Surrogate-model predictions for materials that may not exist (not first-principles results).

ML-r2SCAN run on Mg₆Ag₅In (space group Immm) finished: unscreened plasma energy of free electrons = 7.17 eV
ML-r2SCAN run on K2Rb2SrCl6 (space group R-3) finished: electron mass (in the ab plane) = 0.47 m_e